Estimates, from a fitted model

For each compound: ML-estimated formation energy [eV/at.]; ML-estimated Debye θ [K]; ML-estimated melting point [K]; ML-estimated bulk modulus [GPa]; ML-estimated highest Γ-point phonon frequency [cm^-1]
TbFeSe3 -1.24 229 1391 66 245
LiPr2H2N3 -1.06 370 1310 78 2072
Be2Cr3S3Cl7 -1.35 253 827 23.4 646
Ag3AsO3 -0.73 175 834 46.4 678
Mg2AsBr -1.19 306 1379 41.1 298
Cs2BaPH11O10 -1.63 254 710 23.6 3082
CCuIrO -0.33 243 1276 143 1354
TlSe3 (space group P-421m) -0.15 141 629 20.1 248
ErCeO3 -3.91 384 2526 147 541
Na2SnTeS -0.85 194 909 23.7 274
NdFe2AsO7 -2.20 425 1558 128 882
Mn2N6 0.33 378 775 44.7 1956
Yb2Y2As6O21 -2.41 424 1666 106 969
As0.52P0.48 (space group Cmce) -0.02 239 913 29.9 403
KLi2ClO (space group Pm-3m) -1.99 439 1035 38.3 477
SrAs2 -0.82 243 1307 41.6 232
SrP4O9 -2.53 354 902 37.9 1247
Br6Cd3Cl2Mg -1.34 160 793 21.8 282
RuS1.8912O0.0788 -0.70 538 1828 191 477
Ca5Ga3 -0.42 260 1065 33.5 208
platinum(II) iodide (PtI2) -0.16 120 798 21.7 190
LiH2 -0.28 719 468 18.1 1534
Fe4P2O -0.76 456 1493 169 557
Nb7Se12 -0.99 227 1606 68 312
K14La2Si3O16 -2.48 327 1290 47.6 888
Yb3HBr10 -1.77 129 737 16.6 606
NbCo2Si -0.50 417 1859 225 306
CsAuF4 -1.88 138 638 17.7 570
RuO5 -0.53 199 311 12.1 1041
Ti7Ir -0.28 333 1739 131 306
AlVO4 -2.80 645 1476 120 1017
Sc2Ni7 -0.41 414 1559 161 304